Task: estimate the ML-r2SCAN+rVV10 result for KNdC$_{4}$ (space group P4/nbm) (remark: 4f levels left out).
Answer: estimated least direct gap with spin-orbit coupling 1.46 eV

Task: estimate the ML-r2SCAN+rVV10 result for Ce$_{4}$CaTe$_{3}$ (space group Cmmm).
Answer: reflectance (dip in reflectance) 21.8 %

Task: estimate the ML-r2SCAN + spin-orbit coupling result for BeAlO$_{2}$(OH) (space group R3m).
Answer: valence spin splitting 0.03 meV

Task: estimate the ML-r2SCAN meta-GGA result for LaFe$_{3}$P$_{2}$ (space group C2/m).
Answer: spin polarisation of current 24 %

Task: estimate the ML-HSE06 hybrid DFT result for AgCd2GaS4 (space group Ima2).
Answer: reflectance below the gap 0.159

Task: estimate the ML-r2SCAN+rVV10 shifted to the HSE06 gap result for Sr$_{4}$Ac$_{4}$Si$_{2}$Te$_{9}$ (space group Pbam).
Answer: birefringence at long wavelengths 0.130

Task: estimate the ML-r2SCAN+U and HSE06 result for ScTi$_{2}$O$_{5}$ (space group Cc).
Answer: strongest infrared line's intensity 1345 km/mol

Task: estimate the ML-r2SCAN with HSE06 band edges result for BeCu on 6H-SiC(000-1) (remark: this method failed a lab check).
Answer: hole barrier 1.18 eV

Task: estimate the ML-r2SCAN meta-GGA result for a neutral O vacancy in Bi4Si3O12 (space group I-43d) (O-rich).
Answer: unrelaxed formation energy 5.2 eV

Q: What does ML-r2SCAN+rVV10 with HSE06 band edges give for double perovskite Ca$_{3}$WO$_{6}$(001) with a cubic LiBr(100) overlayer?
A: The conduction offset (film less substrate) is 2.12 eV.

Task: estimate the ML-r2SCAN meta-GGA result for Sr$_{2}$Si$_{4}$Ga$_{3}$Sn (space group P$\bar{4}$m2).
Answer: sunlight absorbed by an opaque piece 38.1 %

Q: What does ML-HSE06 + spin-orbit coupling give for a HgCdS (37.5% Hg)/InP heterostructure (substrate: Hg$_{0.375}$Cd$_{0.625}$S(001))?
A: The estimated second layer's gap is 1.38 eV.

Q: What does ML-r2SCAN meta-GGA give for Ca$_{2}$FeCu$_{2}$Sn$_{2}$Bi$_{3}$ (space group Amm2)?
A: The hydrostatic bulk modulus is 55 GPa.

Q: What does ML-r2SCAN meta-GGA give for TeSc4N3 (space group P63/mmc)?
A: The highest plasma frequency is 3.96 eV.

Q: What does ML-r2SCAN meta-GGA give for TeS$_{2}$O$_{8}$ (space group C2/c)?
A: The hole polaron binding is 364 meV.

Task: estimate the ML-r2SCAN+U result for NiFe$_{2}$SnO$_{6}$ (space group Pnnm).
Answer: distance to the next conduction band of its spin 0.01 eV